Crystal; Space group; Functional; Absorptive part of the interband relative permittivity at 1 eV
CaInAs; Cmcm, orthorhombic; ML-r2SCAN; 3.5
Bi6SiZn2Se3; C2/m, monoclinic; ML-r2SCAN; 20
MgSn4Pd21Au2; I4/mcm, tetragonal; ML-r2SCAN; 47
Ca4InGa7Pt2; F-43m, cubic; ML-r2SCAN; 32
Y3HfAs4; Cmmm, orthorhombic; ML-r2SCAN; 2.6
Cu15Ga; P4/mmm; ML-r2SCAN; 8
Zr4Zn10Fe3Rh8Au; P4/mmm; ML-r2SCAN; 40
Ta2NbMoTe8; Pm, monoclinic; ML-r2SCAN; 10
Ca2Mg2Mn2Cu7Ir7; I4/mmm, tetragonal; ML-r2SCAN; 39
Sr2Sc15In5Sn; C2/m, monoclinic; ML-r2SCAN; 34
Ti6TaIn; R-3m, rhombohedral; ML-r2SCAN; 38
La2Rh6GaSi; P1; ML-r2SCAN; 40